Estimates, from a fitted model

For each compound: ML-estimated formation enthalpy [eV/atom]; ML-estimated atomic volume [Å³]
U1.75Ti1.25O6 is -3.55 12.54
PuCu5 is -0.10 14.87
Th2.04Ti0.96O6 (C2/m) is -3.89 13.75
Th2Si is -0.62 27.0
Th7Ir3 is -0.71 27.6
AmV3O9 is -2.67 14.16
Rb2PoI6 is -0.89 44.5
NpCu3 is -0.08 15.83
ThSi2O6 is -3.50 13.16